Machine-learning estimates, not calculations

{"formula": "P6_3/mmc Zn (0001)/R-3c Al2O3 (01-12) junction", "xc": "ML-estimated r2SCAN+rVV10", "remark": "this method failed a lab check: work of separation", "work of separation [J/m²]": 0.67}